Properties predicted by machine learning (not calculations):

an ML model of a learned potential run on non-crystalline S43Se42Si15 finished: specific mass = 2.7 g/cc
an ML model of a learned potential run on non-crystalline Se78Si22 finished: specific mass = 3.4 g/cc
an ML model of a learned potential run on non-crystalline Si0.55Sc0.37Ti0.08O1.66N0.11 finished: specific mass = 2.9 g/cc
an ML model of a learned potential run on amorphous Sb31Ga9Ge39Se21 finished: specific mass = 5.3 g/cc
an ML model of a learned potential run on non-crystalline Si0.87Ta0.13O1.35N0.48 finished: specific mass = 3.2 g/cc
an ML model of a learned potential run on amorphous As17Te54Se29 finished: specific mass = 5.2 g/cc
an ML model of a learned potential run on non-crystalline Ga35Ge26Si23Se16 finished: specific mass = 4.5 g/cc
an ML model of a learned potential run on non-crystalline SiO2-Al2O3-SrO (molar ratio 64.8:13.6:21.6) finished: specific mass = 2.8 g/cc